Crystal	Symmetry	System	Theory	Remark	Result
germanium disulfide	#43	N atom occupying a S lattice site	ML-DFT-HSE06	further charges may be stable	charge-state transition level (−/0) referenced to the VBM 1.31 eV
CsVF6	R-3m	-	ML-DFT-r2SCAN	-	hole mass 8.3 mₑ
Sr3Ag2GeBi2F12(11-1) surface	#8	-	ML-DFT-r2SCAN	-	valence band maximum below the vacuum level 4.95 eV
WAg2Te4O12	#15	-	ML-DFT-r2SCAN	-	predicted bandgap energy 2.78 eV
TaPaRb2O6	#194	T = 300 K	ML-DFT-r2SCAN	-	lattice contribution to thermal conductivity in the isotopically pure limit 3.7 W/mK
Cu(111) bonded to β-gallia-type Ga2O3(010)	-	-	ML-r²SCAN+rVV10 with HSE06 band edges	-	n-type SBH 1.35 eV
Pt3Sn(111) bonded to NaCl(110)	-	-	ML-r²SCAN+rVV10 with HSE06 band edges	-	n-type SBH 3.39 eV
a-B0.8Hf0.2O1.37N0.15/1L WS2 insulator-semiconductor interface	-	-	ML-r²SCAN with hybrid band edges	a learned potential made the glass; this method failed a lab check	conduction band offset Ec(B0.8Hf0.2O1.37N0.15) − Ec(WS2) 2.50 eV